Approximate values from a learned model:

BaAm₂Si₂S₈(101̄) surface (P2/c) by an ML model of the study of adsorption in HSE06 (starting from r2SCAN+rVV10's structures) => HSE06 ΔE_ads(O) 1.53 eV